Neural-network predictions for possibly hypothetical materials (not first-principles results):

[ML-r²SCAN+U] TlCuAsO4 (P21): compression modulus = 34.3 GPa
[ML-r²SCAN+rVV10] La5Sb3 (#193): compression modulus = 57 GPa
[ML-r2SCAN] Y6C2O2N (Cmme): compression modulus = 125 GPa
[ML-r²SCAN+rVV10] LiTeO2Cl (#11): compression modulus = 36.4 GPa
[ML-PBEsol] Ag3Tl8Bi (#5): compression modulus = 43.0 GPa
[ML-r2SCAN] SnNb2O7 (#15): compression modulus = 157 GPa
[ML-r²SCAN+rVV10] CsCaPSe4 (P21/m): compression modulus = 19.3 GPa
[ML-r²SCAN+rVV10] La4PdPtS10 (#7): compression modulus = 74 GPa
[ML-r2SCAN] CaPd6Sn (#187): compression modulus = 134 GPa
[ML-r2SCAN] HoPdGe (#44): compression modulus = 116 GPa
[ML-r2SCAN] Sr2Co2Zn (#127): compression modulus = 41.1 GPa
[ML-PBEsol] LuMnAl2 (Cmcm): compression modulus = 93 GPa